Formula; Space group; Case; Method; Remark; Result
SrO2(001) (I4/mmm) on top of Cu2ZnGeS4(103) (I-42m); -; -; ML-r²SCAN+rVV10 with HSE06 band edges; -; valence band offset (SrO2 relative to Cu2ZnGeS4) -1.03 eV
C9H24Al2N2; P2/c; -; ML-HSE06 hybrid DFT; -; predicted band gap 6.05 eV
Pd8Ge; I4/mmm; (1 0 1) facet; ML-r2SCAN meta-GGA; -; E_surf 1.58 J/m2
BaSr3Bi4B6O19; C2/m; (1 1 0) facet, from the bulk band edges; ML-r2SCAN meta-GGA; -; IP 5.60 eV
KMn2CrO6; R3; -; ML-r²SCAN+U; -; rigidity modulus 63 GPa
C10F11MnO3; P21/m; -; ML-r²SCAN+rVV10; -; conduction-band effective mass 6.2 mₑ
NaMg2Zn2As3; R-3m; -; ML-HSE06+D3; without LO-TO splitting; highest-frequency Γ mode without LO–TO splitting 293 cm^-1
Co4Ni16RhCu19; I4; (1 2 1) facet; ML-RPBE; -; Ead of H using RPBE -0.42 eV
bcc Nb; -; isolated V solute atom; ML-r2SCAN meta-GGA; -; solution energy relative to the elemental solute 0.25 eV
amorphous Si98Sc2 oxynitride with 8% N; -; -; ML-r2SCAN meta-GGA; a learned potential made the glass; predicted electronic gap counting tail states 4.18 eV
Fr7Y7Tl2Te17; R3m; -; ML-r²SCAN+rVV10; -; average lattice thermal conductivity κL at 300 K without isotope scattering (Boltzmann transport equation, r2SCAN) 0.56 W/(m·K)
LiTlGaSbO6; R3; -; ML-r²SCAN+rVV10; -; effective hole mass 3.8 mₑ
1L SnS2/In(001); -; -; ML-r²SCAN+rVV10; -; rigid work of separation 0.86 J/m2
Ba2PtBi2; Cmc21; -; ML-r²SCAN+rVV10; -; E_form -0.93 eV atom⁻¹
Ti3Pd5 in contact with ZnO(0001); -; -; ML-r²SCAN with HSE06 band edges; this method failed a lab check; electron barrier height -0.73 eV
CaAl6V4O20; P-1; substitutional Mn impurity at the Ca site (Mn_Ca); ML-HSE06 hybrid DFT; further charges may be stable; ε(+/0) − Ev 1.54 eV
K3AgO2; Ibam; interstitial Ag (Ag_i), growth conditions most conducive to defect formation; ML-r²SCAN with HSE06 band edges; further charges may be stable; ΔHf (EF = E_VBM + Eg/2) 2.43 eV
Sc in Ti at 600 K; -; -; ML-r2SCAN meta-GGA; -; free energy of grain boundary segregation -0.11 eV
AlMo40N24; P3m1; -; ML-r2SCAN meta-GGA; -; rigidity modulus 163 GPa
InxAl1−xSb (x = 0.25)/InxAl1−xSb (x = 0.125) heterostructure (substrate: In0.375Ga0.625Sb(001)); -; -; ML-HSE06+SOC; this method failed a lab check; valence band offset (In0.25Al0.75Sb relative to In0.125Al0.875Sb) 0.03 eV
GdCr2SbO6; Pc; Cr and Gd on each other's sites, charge: 0; ML-r2SCAN meta-GGA; -; antisite pair formation energy (nearby sites) 3.07 eV
glassy Ga10Ge12Sb22Te56; -; -; ML-r²SCAN+rVV10; a learned potential made the glass; Young's modulus E 23.6 GPa
BaSnO3/LaLuO3 heterostructure (substrate: PbZr0.25Sn0.75O3(001)); -; -; an ML model of a dielectric-dependent hybrid+SOC; this method failed a lab check; valence band offset (BaSnO3 relative to LaLuO3) -0.96 eV
Mn9Fe4O24; Cm; Fe and Mn on each other's sites, charge: 0; ML-r²SCAN+U; -; antisite pair formation energy (nearby sites) 0.00 eV
glassy S12Sb31Se57; -; -; ML-r2SCAN meta-GGA; a learned potential made the glass; zero-frequency dielectric constant 23.7
La12MnO20; C2; -; ML-r²SCAN+U; without LO-TO splitting; highest-frequency Γ mode without LO–TO splitting 579 cm^-1
Ag2MnGeTe4; I-42m; -; ML-r²SCAN+rVV10; -; conduction-band effective mass 0.220 mₑ
1L ZrSe2/MoSi2(110); -; -; ML-r²SCAN+rVV10; -; rigid work of separation 0.90 J/m2
HoPtSi; Pnma; -; ML-r2SCAN meta-GGA; -; room-temperature resistivity 33.2 uOhm cm
NbSbO4; P-1; -; ML-r²SCAN+D4; -; E_form -2.30 eV atom⁻¹
BaAl2Se4; Cc; substitutional Nd impurity at the Ba site (Nd_Ba); ML-r²SCAN+rVV10 with HSE06 band edges; "further charges may be stable; 4f levels left out"; ε(0/−) − Ev 3.13 eV
RbAuIn4; Cmcm; -; ML-r2SCAN meta-GGA; -; rigidity modulus 17.9 GPa